About these data: all values are estimated by a machine-learned model of the named method and are neither calculated nor measured. Some random noise has been added.

The ML-HSE06 functional places the binding energy (drop in energy from two distant neutral defects to one neutral pair) for the P-on-Si substitution and the Cu-on-Si substitution in adjacent positions in the SiGe, ordered as zinc blende (the real alloy is random) lattice at 1.34 eV.
The table lists the ML-HSE06 binding energy for an extra B atom between lattice sites paired with substitutional Ga at nearest-neighbour distance in Ge (remark: all defects neutral) as 0.78 eV.
Method: ML-HSE06; property: binding energy (neutral pair relative to its separate neutral parts, positive if bound); structure: a defect pair in SiGe with a single Nb atom replacing Ge next to interstitial F; value: 1.8 eV.
Applied to a pair of adjacent defects in Si comprising the Cu_Si substitutional defect and the S interstitial, ML-HSE06 gives the pair dissociation energy (energy needed to split the neutral pair into isolated neutral defects) as 1.4 eV.
This section concerns Ru at an interstitial site immediately neighbouring an extra Ta atom between lattice sites in Ge (remark: all defects neutral), whose defect-defect binding energy in ML-HSE06 is 1.6 eV.
We consider W at an interstitial site attached to the P2V cluster in silicon, for which the ML-HSE06 incremental binding energy (separate cluster and interstitial minus the combined complex, all neutral) is 2.6 eV.
